Estimates, from a fitted model

ML-estimated Debye temperature θ_D [kelvin]
OsPd₃ = 337
Co₆Zn₃Nd₂P₂O₂₀ = 467
ZrTaHf = 163
Tl₄NaCs₃ = 105
MgNiSb = 349
LiCrSi (Pnma, no. 62) = 510
Rb₂SiTe₂Zn₂ = 175
Ni2SbTm = 289
LaFePO₀.₉₅F₀.₀₅ = 362
Al₆Cr₆Lu = 500
NbTaZr = 195
NiLaCaO₄ = 431
Al₀.₉Ni₀.₁S₂ (P3̄m1, no. 164) = 342
Ti₃H₀.₇Ga₀.₃ (P6₃/mmc, no. 194) = 440
Cr₀.₄Ru₀.₆ = 428
Na(MnP)2 = 322
SrZn₂P₀.₆As₁.₄ = 322
Cu₂SnSrSe₂S₂ = 245
Sm2Pt3Si5 = 341
BiCo = 244
Nd6Cr6C = 210
EuFe2 = 248
GdCu₀.₂₄Sn₁.₇₆ = 227
BaAu₃.₆Ge₀.₄ = 148
Bi₃Ca₃LiTe₈ = 173
PdNb = 338
Cr₂ScC = 551
AlCNZr₃ (P6₃/mmc, no. 194) = 541
CuBaSb = 250
NbReB = 478
Ga₂Rh₃La = 389
Ta4Mn2Te8 (R-3) = 159